Surrogate-model predictions

| formula | system | functional | remark | E(2+/+) - E_VBM [eV] |
|---|---|---|---|---|
| 4H-carborundum | phosphorus–copper complex (P_Si–Cu_i) | ML-predicted HSE | shallow levels aren't counted | 2.02 |